Estimates, from a fitted model

ML-estimated Young's modulus [gigapascals]
Hf3MgHgC: 180
BaPtGe2: 90
Ti₀.₀₃Ru₀.₉₇O₂: 270
Co2OB4: 320
Ti₀.₁W₀.₉C: 590
monoclinic O₉P₂Y₄ (P2₁/c): 130
Sb₄Ta: 110
Ga₆O₀.₉₇Se₀.₀₃: 90
Mn2ScB2: 280
Im-3m VF: 100
Al₀.₈Ni₁.₀₁₁₂Co₅.₃₀₈₈W₀.₈₈: 260
B₂Fe₄PZn: 240
Pd₀.₂₈Pt₀.₇₂: 170
Ta₀.₄V₀.₆C: 490
Se₇Sm₂Ti₂: 80
Hf₀.₆Zr₀.₄B₂: 536
cubic NbC₀.₇₈₃O₀.₀₈₇ (Fm3̄m): 390
Nd₆O₂₅Zr₈: 220
Mn3RuC4: 300
BaCa₄Cu₂Ga₄: 53
Si₀.₅Bi₀.₅C₁.₀₁₇B₀.₀₁₅: 100
Ag5Sb: 63
MnSi₀.₈₁Ge₀.₁₉: 250
B₄C₄HgRb₂: 140